Compound & Symmetry & Case & Functional & WF [eV] \\
\hline
Ge$_{5}$TeY$_{6}$ & No. 63 & (131) facet & ML-r²SCAN+rVV10 & 3.6 \\
BaRhSn$_{2}$ & No. 63 & (110) facet & ML-r²SCAN & 2.6 \\